Calculated results with some random noise added

| crystal | symmetry | system | functional | remark | result |
|---|---|---|---|---|---|
| CaF2 | - | Ga atom at an interstitial site with charge +3, fluorite-type | approximate r2SCAN | r2SCAN's barrier changed by -0.60 eV from the smaller supercell to the larger, so it may not be converged in the cell's size | migration barrier (in all three dimensions) 1.64 eV |
| SiC | P63mc | Na migration by the interstitial mechanism, 4H, charge +1 | approximate r2SCAN | - | diffusion barrier (within the (0 0 1) plane) 2.87 eV |
| AsB | F-43m, no. 216 | vanadium hopping between interstitial positions, zinc-blende, neutral, unpaired electrons: 1 | approximate HSE06 | If the spin changes on the way, to 3 unpaired electrons, the barrier in r2SCAN could be as low as 2.75 eV; If the spin changes on the way, to 3 unpaired electrons, the barrier in HSE06 could be as low as 2.60 eV | E_mig for 3D diffusion 2.93 eV |
| wurtzite GaN | - | substitutional Fe on the Ga sublattice beside an As_N substitution | approximate HSE06 | - | binding energy with the Fermi level at mid-gap 0.36 eV |